Machine-learning estimates, not calculations

With ML-estimated HSE06, we obtain for La on Ge's site next to interstitial Ni in alpha-quartz GeO2 [P3121] (remark: shallow levels aren't counted) an E_c − ε(+/0) of 2.23 eV.
Calculations on an Al_Si-Hᵢ pair in α-quartz SiO₂ [P3₂21, trigonal] with estimated HSE06 (remark: shallow levels aren't counted) yield an E_c − ε(0/2-) of 1.37 eV.